Formula	Theory	Remark	Result
PuBr3-type dysprosium chloride (010)/orthorhombic strontium carbonate (001) heterojunction	ML-r2SCAN+rVV10 with HSE06 band edges	4f levels left out	conduction band offset of DyCl₃ with respect to SrCO₃ -4.06 eV
tetragonal tin dioxide (110)/tetragonal silver indium selenide (110) heterojunction	ML-r2SCAN+rVV10 with HSE06 band edges	-	conduction band offset of SnO₂ with respect to AgInSe₂ -0.52 eV